Estimated by a model fitted to DFT

orthorhombic PtGe(001)/monoclinic Ba2ZnO3(001) interface by ML-predicted r2SCAN+rVV10 (remark: this method failed a lab check: work of separation) => interface separation energy 1.26 J m⁻²
cubic HfW2(110)/cubic TlBr(110) interface by ML-predicted r2SCAN+rVV10 (remark: this method failed a lab check: work of separation) => interface separation energy 1.63 J m⁻²
orthorhombic V3B4(110)/cubic VTc(100) interface by ML-predicted r2SCAN+rVV10 => interface separation energy 5.55 J m⁻²
cubic TbZn(110)/tetragonal V3B2(110) interface by ML-predicted r2SCAN+rVV10 => interface separation energy 3.57 J m⁻²
Fm-3m Al(110) on P21/m Ta2Se3(10-1) by ML-predicted r2SCAN+rVV10 => interface separation energy 0.76 J m⁻²
hexagonal PrBr3(11-20)/hexagonal BeO(11-20) interface by ML-predicted r2SCAN+rVV10 => interface separation energy 0.19 J m⁻²
cubic CaF2(110)/cubic BaSnO3(100) interface by ML-predicted r2SCAN+rVV10 => interface separation energy 0.89 J m⁻²
I4/mcm Zr2Ni(101) on P42/nmc Nb4O5(101) by ML-predicted r2SCAN+rVV10 => interface separation energy 3.74 J m⁻²
Immm V3B4(110) on Fm-3m Al(110) by ML-predicted r2SCAN+rVV10 => interface separation energy 3.05 J m⁻²
P4/mmm NbRu(111) on P63/mmc Zn(0001) by ML-predicted r2SCAN+rVV10 => interface separation energy 3.49 J m⁻²
rhombohedral KNdS2(10-14)/orthorhombic SiSe2(010) interface by ML-predicted r2SCAN+rVV10 => interface separation energy 0.27 J m⁻²
tetragonal InBi(102)/hexagonal Os(0001) interface by ML-predicted r2SCAN+rVV10 => interface separation energy 2.24 J m⁻²
monoclinic ZrTe3(10-1)/monoclinic TlAsS2(001) interface by ML-predicted r2SCAN+rVV10 (remark: this method failed a lab check: work of separation) => interface separation energy 0.33 J m⁻²
cubic TiW(110) [bcc (110)]/hexagonal Sm(0001) interface by ML-predicted r2SCAN+rVV10 => interface separation energy 3.01 J m⁻²
cubic YPd3(110)/cubic Cu(110) interface by ML-predicted r2SCAN+rVV10 => interface separation energy 3.21 J m⁻²
tetragonal Ti2N(210)/tetragonal Ta2B(001) interface by ML-predicted r2SCAN+rVV10 => interface separation energy 4.39 J m⁻²
Pm-3n W(110) on Pnma ThS2(011) by ML-predicted r2SCAN+rVV10 (remark: this method failed a lab check: work of separation) => interface separation energy 2.52 J m⁻²
Fm-3m ThGe(100) on Pnnm Pd2B(010) by ML-predicted r2SCAN+rVV10 => interface separation energy 2.46 J m⁻²
cubic CoSi(100)/cubic ScB12(110) interface by ML-predicted r2SCAN+rVV10 => interface separation energy 3.47 J m⁻²
cubic NiSi2(110)/orthorhombic CaTiO3(010) interface by ML-predicted r2SCAN+rVV10 (remark: this method failed a lab check: work of separation) => interface separation energy 0.97 J m⁻²
cubic AlSb(110)/cubic KCl(100) interface by ML-predicted r2SCAN+rVV10 => interface separation energy 0.19 J m⁻²
Pm-3m BaMoO3(111) on R-3m Bi4Se3(0001) by ML-predicted r2SCAN+rVV10 => interface separation energy 1.87 J m⁻²
Pm-3m TmAu(100) on Fm-3m RbF(100) by ML-predicted r2SCAN+rVV10 (remark: this method failed a lab check: work of separation) => interface separation energy 0.57 J m⁻²
tetragonal CuAu(001)/orthorhombic CoAsS(010) interface by ML-predicted r2SCAN+rVV10 (remark: this method failed a lab check: work of separation) => interface separation energy 2.13 J m⁻²